KCdSbTe₃ (P2₁/m) by ML-r²SCAN+rVV10 → hole mass 0.84 m_e
LiAsP (P2₁/c) by ML-r2SCAN → hole mass 0.56 m_e
Rb₂PtO₂ (R3m) by ML-r²SCAN+rVV10 → hole mass 4.5 m_e
ScAuOSe (P4bm) by ML-r2SCAN → hole mass 0.55 m_e
SnGeSe₂ (Pm) by ML-r²SCAN+rVV10 → hole mass 0.248 m_e
Cs₃Rb₃Fe₆Cl₈F₁₆ (C2/m) by ML-r²SCAN+U+rVV10 → hole mass 6.2 m_e
Na₄NpPa₃Ge₂N₉ (P1̄) by ML-r2SCAN → hole mass 4.2 m_e
Ba2GeTe4 (P21/m) by ML-r²SCAN+rVV10 → hole mass 0.50 m_e
CaZnOS (Pca21) by ML-r2SCAN → hole mass 1.26 m_e
Ba₁₅CaCu₁₆O₂₄ (Cm) by ML-r2SCAN → hole mass 15.2 m_e
Na₂Mg₂AsPO₈ (Pnma) by ML-r2SCAN → hole mass 5.7 m_e
KSiSnF₇ (Pmna) by ML-r2SCAN → hole mass 6.1 m_e
C₆H₆N₂O₅ (P2₁) by ML-r²SCAN+rVV10 → hole mass 8.0 m_e
Rb₂EuMg₃AlH₁₃ (P6₁) by ML-r2SCAN → hole mass 20.4 m_e
NaHfF₅ (Cmce) by ML-r2SCAN → hole mass 7.7 m_e
Ra2YF7 (P21/c) by ML-r2SCAN → hole mass 17.1 m_e